ML estimates for materials that may not exist (not first-principles results).

We ran ML-r²SCAN on GaO₃PSe (space group P1) and found that its hole effective mass is 4.0 m0.
We ran ML-r²SCAN+rVV10 on C₁₅H₁₄N₂O₂ (space group Pc) and found that its hole effective mass is 8.3 m0.
We ran ML-r²SCAN on O₁₂Tb₄Ti₃ (space group R3̄) and found that its hole effective mass is 2.58 m0.
When Al₈O₁₄Si (space group Cm) is calculated with ML-r²SCAN, the hole effective mass is 7.4 m0.
We ran ML-r²SCAN on CCa₂I₃LiN₂ (space group Fd3̄m) and found that its hole effective mass is 3.06 m0.
When Bi₂Cs₃LaO₆ (space group P3̄m1) is calculated with ML-r²SCAN, the hole effective mass is 2.40 m0.
When BCd₂Cl₂KO₃ (space group R32) is calculated with ML-r²SCAN, the hole effective mass is 2.91 m0.
We ran ML-r²SCAN on Na2LiAg3Cl6 (space group C2/m) and found that its hole effective mass is 1.99 m0.
We ran ML-r²SCAN on H₈K₂MgN₄ (space group P2₁/c) and found that its hole effective mass is 5.4 m0.
We ran ML-r²SCAN on CaF₆K₂Pb (space group P2₁/c) and found that its hole effective mass is 3.8 m0.
We ran ML-r²SCAN+U on FeMn₃NiO₈ (space group R3̄m) and found that its hole effective mass is 2.22 m0.
We ran ML-r²SCAN+rVV10 on AlF₄SSm (space group Pm) and found that its hole effective mass is 1.15 m0.
We ran ML-r²SCAN on Mg3ZnTi4O12 (space group P4mm) and found that its hole effective mass is 2.17 m0.
We ran ML-r²SCAN+rVV10 on AsBr₉Ca₆Mg₃P₂ (space group C2/m) and found that its hole effective mass is 1.44 m0.
We ran ML-r²SCAN+rVV10 on Cu₂H₁₀C₇BrN₁₁ (space group P1̄) and found that its hole effective mass is 11.4 m0.
When AsS₃Y (space group Ama2) is calculated with ML-r²SCAN+rVV10, the hole effective mass is 0.91 m0.
We ran ML-r²SCAN, averaged at 300 K, over all directions on NaAsTi2O6 (space group I4mm) and found that its mean hole effective mass m_h* is 2.06 m0.
We ran ML-r²SCAN+rVV10 on CrSi2N4 (space group Pm) and found that its hole effective mass is 2.46 m0.
When Hg3(AcO3)2 (space group R-3c) is calculated with ML-r²SCAN, the hole effective mass is 2.87 m0.
When RbGaCl4 (space group Pnna) is calculated with ML-r²SCAN+rVV10, the hole effective mass is 7.0 m0.
When As₄Ga₂MgPb (space group I4̄2m) is calculated with ML-r²SCAN, the hole effective mass is 0.43 m0.
We ran ML-r²SCAN+rVV10 on Al₂O₂Se (space group C2/m) and found that its hole effective mass is 0.98 m0.
When LaNa₃Te₆Y₂ (space group C2/m) is calculated with ML-r²SCAN+rVV10, the hole effective mass is 0.63 m0.
When BaCo₂F₆ (space group P3̄1m) is calculated with ML-r²SCAN+U+rVV10, the hole effective mass is 18.8 m0.